ML estimates

| crystal | space group | case | functional | remark | result |
|---|---|---|---|---|---|
| La8Y2ZnIn3Ru | P63/mmc | - | ML-DFT (r2SCAN) | - | predicted electronic band gap 0.00 eV |
| ZnO(10-10)/PtSn interface | - | - | ML-r2SCAN with HSE06 band edges | this method failed a lab check | Schottky barrier height for electrons 0.07 eV |
| film of cubic KHgF3(110) on orthorhombic LaInO3(001) | - | - | ML-r2SCAN+rVV10 with HSE06 band edges | - | valence band discontinuity ΔE_v (positive if higher in KHgF3) -0.65 eV |
| strontium magnesium sulfide SrMg2S3 | P-3m1 | fluorine-on-sulfur substitution (F_S) | ML-hybrid DFT (HSE06) | further charges may be stable | (1+/0) level relative to the valence band maximum 3.51 eV |
| gallium aluminum oxide Ga3AlO3 | P21/c | - | ML-DFT (r2SCAN) | - | predicted electronic band gap 0.00 eV |
| Y2CuAl intermetallic | P4/mmm | (110) facet | ML-DFT (r2SCAN) | - | WF 3.43 eV |
| C13H11NNiO6 | P-1 | - | ML-hybrid DFT (HSE06) | - | electronic dielectric constant 2.98 |
| Ga2AsSb(001)/Ni2In3 interface | - | - | ML-r2SCAN with HSE06 band edges | this method failed a lab check | Schottky barrier height for electrons 0.15 eV |
| strontium bismuth oxide Sr6Bi3O2 | I4/mmm | - | ML-hybrid DFT (HSE06) | - | predicted electronic band gap 0.00 eV |
| nickel calcium sulfide Ni3Ca2S2 | R-3m | neutral sulfur vacancy (V_S), in the sulfur-rich limit | ML-DFT (r2SCAN) | - | formation energy E_f 4.10 eV |
| KCaAl3Si5O16 | P-1 | - | ML-r2SCAN+rVV10 | - | B_0 64 GPa |
| yttrium mercury nitride Y2HgN | P63/mmc | (0001) facet | ML-DFT (r2SCAN) | - | WF 3.87 eV |
| SnO monolayer supported on ZrN(100) | - | - | ML-r2SCAN+rVV10 with HSE06 band edges | this method failed a lab check | Schottky barrier height for electrons 1.14 eV |
| P63/mmc K3P(10-10) on Amm2 BaTiO3(100) | - | - | ML-r2SCAN+rVV10 with HSE06 band edges | - | valence band discontinuity ΔE_v (positive if higher in K3P) 2.90 eV |
| yttrium gold boride Y3Au13B2 | P6/mmm | neutral yttrium vacancy (V_Y), in the yttrium-rich limit | ML-DFT (r2SCAN) | - | formation energy E_f 3.08 eV |
| non-crystalline silicon aluminum boron oxynitride (Si0.51Al0.29B0.2O1.528N0.151) | - | - | ML-r2SCAN+rVV10 | a learned potential made the glass | E 79 GPa |
| non-crystalline Si0.57Mg0.37Al0.06O1.6 | - | - | ML-DFT (r2SCAN) | a learned potential made the glass | formation energy -2.93 eV per atom |
| lanthanum platinum nitride La4PtN2 | Cmcm | - | ML-DFT (r2SCAN) | - | G-modulus 31.1 GPa |
| amorphous Si98La2 oxynitride with 6% N | - | - | an ML model of a learned potential | - | mass density 2.34 g/cm^3 |
| LiVFeIr6 intermetallic | P4/mmm | - | ML-DFT (r2SCAN) | - | predicted electronic band gap 0.00 eV |
| ZrIn6P2O16 | C2 | - | ML-hybrid DFT (HSE06) | - | predicted electronic band gap 3.53 eV |
| ScCuCaTeS2 | Cmcm | arsenic-on-tellurium substitution (As_Te) | ML-hybrid DFT (HSE06) | further charges may be stable | (0/1-) level relative to the valence band maximum 0.07 eV |
| Cd2La6SrS8O4 | C2 | - | ML-r2SCAN+rVV10 | - | hole effective mass 1.62 mₑ |
| Al2Ag2Pd2S3 | Fdd2 | - | ML-DFT (r2SCAN) | - | G-modulus 21.5 GPa |